Rough figures, taken from calculations and perturbed at random

Task: estimate the approximate HSE06 result for La replacing a Hf atom next to S substituting for O in monoclinic HfO2 (remark: a level of La_Hf–S_O may be missing).
Answer: binding energy at E_F = the conduction band's bottom 0.69 eV

Task: estimate the approximate HSE06 result for B at a site normally held by C and the B_C substitutional defect on neighbouring sites in 3C-SiC (F-43m).
Answer: binding energy of the -2 complex -0.44 eV